Formula	Space group	Theory	ε_ionic
PdP4Te2	Pnma	ML-r2SCAN and r2SCAN+rVV10	1.59